Estimates, from a fitted model

# ML-estimated bulk modulus [GPa]
Gd2C2O7 108
BaV₄Ta₄O₁₉ 100
Ta12WO33 182
La₀.₂Sc₃.₈C₃ 125
Yb₂.₆Pr₀.₄SiO 86
Pd₇Pb₉ 78
CrGe₃HS₈ 22.7
ScTeBr 24.1